BL AcI3 was studied in ML-r2SCAN+rVV10 (remark: this method failed a lab check), where its work of separation equals 0.207 J/m².

BL VF4 was studied in ML-r2SCAN+rVV10 (remark: this method failed a lab check), where its work of separation equals 0.268 J/m².

Within ML-r2SCAN+rVV10, BL Sb2PO5(OH) (remark: this method failed a lab check) is found to have a work of separation of 0.318 J/m².

Within ML-r2SCAN+rVV10, bilayer GaTe (remark: this method failed a lab check) is found to have a work of separation of 0.232 J/m².